* AgZn2GaSe4 (I-42m): ML-r2SCAN+rVV10 (remark: without LO-TO splitting) top zone-centre optical mode 248 cm^-1
* As6Co4Hf4La (R-3m, rhombohedral): ML-r2SCAN predicted band gap 0.00 eV